Crystal; Method; Remark; Electron barrier from the first layer into the second [eV]
Ge/SiGe (Ge fraction 0.28125), coherently strained to (110)-oriented Si; ML-HSE06 + SOC; this method failed a lab check; -0.08